Machine-learning estimates, not calculations

- HfZrO4 (Pc), one Re atom in place of a host Hf atom paired with Sr occupying one Hf site at nearest-neighbour distance, an ordered alloy: estimated HSE06 (remark: shallow levels aren't counted) ε(-2/-3) − E_V 4.85 eV
- beta-Ga2O3 (C2/m), nearest-neighbor pair of an extra, interstitial cobalt atom and manganese on the gallium site: ML-HSE06 charge-neutral pair binding energy 2.08 eV
- 2H-AlN, Li in place of one Al atom paired with a Co_i interstitial: ML-predicted HSE06 (remark: shallow levels aren't counted) (0/-1) level measured from the valence band maximum 2.73 eV
- bixbyite In2O3, Cu-on-In substitution and one Zn atom in place of a host In atom on neighbouring sites: ML-HSE06 (remark: shallow levels aren't counted) 0/-1 charge-state transition energy above the VBM 1.22 eV
- monoclinic HfO2, Mo at a site normally held by Hf and S at a site normally held by O on neighbouring sites: surrogate HSE06 (remark: shallow levels aren't counted) location of ε(+1/0) above the valence band edge 3.08 eV
- YF3, Au_i in charge state +2, orthorhombic: ML-estimated r2SCAN energy barrier for diffusion (excluding formation) 1.69 eV
- α-Al2O3, Re_Al-Y_Al pair: surrogate HSE06 (remark: shallow levels aren't counted) transition level above valence band (0/-1) 6.4 eV
- diamond cubic Si (Fd-3m), nearest-neighbor pair of S substituting for Si and Pd at a Si site: ML-HSE06 binding energy with the Fermi level at the conduction band's bottom 1.48 eV